ML-HSE06 predicts that antisite silver on the nitrogen sublattice in C₃H₄AgN₃ (space group No. 33) (remark: further charges may be stable) has an ε(+1/0) − Ev of 1.09 eV.

ML-r²SCAN gives the (10-12) surface of Hf3P (space group P63/mmc) an electron work function of 3.67 eV.

ML-r²SCAN+U+rVV10 gives GeSb(PO4)3 (space group R-3) a modulus of elasticity in shear of 57 GPa.

ML-r²SCAN with HSE06 band edges gives Ba on B's site in Ba2CaB6O12 (space group R-3) (remark: further charges may be stable) an ε(+1/0) − Ev of 1.60 eV.

ML-r²SCAN predicts that NiIn2TiO6 (space group R3) has an electron effective mass of 0.48 m0.

ML-r²SCAN gives ErCuIn2 (space group Cmcm) (remark: 4f levels left out) a predicted energy gap of 0.00 eV.

ML-r²SCAN+rVV10 predicts that amorphous Zn54N46 at 2.911 g/cm³ (remark: a learned potential made the glass) has a formation energy E_f of -0.09 eV atom⁻¹.

ML-r²SCAN+rVV10 with HSE06 band edges gives TaC (100) (Fm-3m) deposited on MgPSe3 (0001) (R-3) (remark: this method failed a lab check) an n-type Schottky barrier height of 0.45 eV.